Estimated by a model fitted to DFT

According to ML-r2SCAN+rVV10, Y(0001) on NiGe(011) (MnP structure) (remark: this method has passed no lab check, and failed one on pairs that react) has a work of interfacial separation per unit area of 3.25 J m⁻². At the ML-r2SCAN+rVV10 level, Mg (0001) [P63/mmc] on Cr (110) [Im-3m] shows an interface separation energy of 2.55 J m⁻². According to ML-r2SCAN+rVV10, CoSn (0001) [P6/mmm] on FeGa3 (111) [P42/mnm] (remark: this method failed a lab check: work of separation) has an interface separation energy of 3.07 J m⁻². At the ML-r2SCAN+rVV10 level, SrO2 (001) [I4/mmm] on ZrO2 (100) [P42/nmc] shows an interface separation energy of 1.34 J m⁻². At the ML-r2SCAN+rVV10 level, the interface between Tl (0001) and Sb2O3 (100) (remark: this method failed a lab check: a work of adhesion's change between two substrates) shows a work of interfacial separation per unit area of 0.22 J m⁻². At the ML-r2SCAN+rVV10 level, the interface between Ir (111) and TeO2 (101) (remark: this method failed a lab check: a work of adhesion's change between two substrates) shows a work of interfacial separation per unit area of 0.87 J m⁻². According to ML-r2SCAN+rVV10, the interface between Ca (111) and Ti2N (111) (remark: this method has passed no lab check, and failed one on pairs that react) has a work of interfacial separation per unit area of 1.66 J m⁻². At the ML-r2SCAN+rVV10 level, I-42d CuGaSe2(101) on F-43m LiZnP(110) shows an interface separation energy of 0.67 J m⁻². According to ML-r2SCAN+rVV10, ScPd3 (111) [Pm-3m] on ZnO (0001)B [P63mc] (remark: this method failed a lab check: work of separation) has an interface separation energy of 2.41 J m⁻². At the ML-r2SCAN+rVV10 level, Ba2SnO4 (001) [I4/mmm] on CuAlTe2 (001) [I-42d] shows an interface separation energy of 0.46 J m⁻². At the ML-r2SCAN+rVV10 level, Ir3Si (101) [I4/mcm] on CaSb2O6 (11-20) [P-31m] (remark: this method failed a lab check: work of separation) shows an interface separation energy of 2.22 J m⁻². According to ML-r2SCAN+rVV10, Ta2C (01-11) [P-3m1] on Ti3AlC (100) [Pm-3m] has an interface separation energy of 4.3 J m⁻². At the ML-r2SCAN+rVV10 level, P-3m1 PdTe2(0001) on Pnma PtSi(100) shows an interface separation energy of 1.3 J m⁻². At the ML-r2SCAN+rVV10 level, Nb2GaC (0001) [P63/mmc] on ZnCN2 (110) [I-42d] (remark: this method failed a lab check: work of separation) shows an interface separation energy of 1.88 J m⁻². According to ML-r2SCAN+rVV10, Ir2P (111) [Fm-3m] on K2PtS2 (011) [Immm] (remark: this method failed a lab check: work of separation) has an interface separation energy of 1.14 J m⁻². At the ML-r2SCAN+rVV10 level, PdCu3 (111) [Pm-3m] on SrO (100) [Fm-3m] (remark: this method failed a lab check: work of separation) shows an interface separation energy of 0.89 J m⁻². According to ML-r2SCAN+rVV10, Co2FeAl (111) [Fm-3m] on LaOS (110) [Cmce] (remark: this method failed a lab check: work of separation) has an interface separation energy of 2.11 J m⁻². At the ML-r2SCAN+rVV10 level, PrHg (111) [Pm-3m] on Ti5Se4 (100) [I4/m] shows an interface separation energy of 1.43 J m⁻². At the ML-r2SCAN+rVV10 level, Sr3Ti2O7 (001) [I4/mmm] on Cu3TaS4 (100) [P-43m] shows an interface separation energy of 1.02 J m⁻². According to ML-r2SCAN+rVV10, C2/m TaAs2(20-1) on P63/mmc SrCuAs(10-12) (remark: this method failed a lab check: work of separation) has an interface separation energy of 1.54 J m⁻². According to ML-r2SCAN+rVV10, CaCl2 (010) [Pnnm] on Sn2S3 (001) [Pnma] has an interface separation energy of 0.2 J m⁻². According to ML-r2SCAN+rVV10, Co2FeGa (100) [Fm-3m] on PtGe2 (110) [Pnnm] has an interface separation energy of 3.11 J m⁻². According to ML-r2SCAN+rVV10, Bi3Se4 (0001) [R-3m] on TaS2 (0001) [P63/mmc] has an interface separation energy of 0.3 J m⁻². According to ML-r2SCAN+rVV10, Ag (100) [Fm-3m] on MgF2 (110) [P42/mnm] (remark: this method failed a lab check: work of separation) has an interface separation energy of 0.47 J m⁻².